Estimates for ideal, clean interfaces

P63/mmc V2AlC(0001) on P6222 NbGe2(10-10)
functional: ML-r2SCAN+rVV10
interfacial work of separation: 3.91 J/m^2

Re(0001)/VIr3(111) stack
functional: ML-r2SCAN+rVV10
interfacial work of separation: 6.38 J/m^2

Hf(0001)/C54-type TiSi2(001) interface
functional: ML-r2SCAN+rVV10
remark: this method has passed no lab check, and failed one on pairs that react
interfacial work of separation: 3.93 J/m^2

Pm-3m TiIr3(110) on P21/m ZrSe3(001)
functional: ML-r2SCAN+rVV10
remark: this method failed a lab check: work of separation
interfacial work of separation: 2.38 J/m^2

Ni3B(010)/MgAu(100) stack
functional: ML-r2SCAN+rVV10
interfacial work of separation: 3.33 J/m^2

Nb2GaC(0001)/Cr3C2(001) stack
functional: ML-r2SCAN+rVV10
interfacial work of separation: 5.04 J/m^2

HoS(100)/Bi(0001) stack
functional: ML-r2SCAN+rVV10
interfacial work of separation: 0.81 J/m^2

Pm-3m CoAl(110) on P-6m2 TaN(10-10)
functional: ML-r2SCAN+rVV10
interfacial work of separation: 2.41 J/m^2

Ir(001)/Sb2O3(100) interface
functional: ML-r2SCAN+rVV10
remark: this method failed a lab check: a work of adhesion's change between two substrates
interfacial work of separation: 1.04 J/m^2

P63/mmc Zr(0001) on P42/mnm MoO2(101)
functional: ML-r2SCAN+rVV10
interfacial work of separation: 4.42 J/m^2

Ca3BiN(110)/Ca3SnO(110) stack
functional: ML-r2SCAN+rVV10
interfacial work of separation: 2.24 J/m^2

MoC(11-20)/LaS(100) stack
functional: ML-r2SCAN+rVV10
interfacial work of separation: 2.07 J/m^2

CaAg(010)/AuSn4(010) stack
functional: ML-r2SCAN+rVV10
interfacial work of separation: 1.44 J/m^2

Na2PtO2(010)/PbSe(100) stack
functional: ML-r2SCAN+rVV10
interfacial work of separation: 0.76 J/m^2

Pt6Si5(001)/PdCu3(100) stack
functional: ML-r2SCAN+rVV10
interfacial work of separation: 3.54 J/m^2

LaCd(100)/In4Se3(010) stack
functional: ML-r2SCAN+rVV10
remark: this method failed a lab check: work of separation
interfacial work of separation: 1.66 J/m^2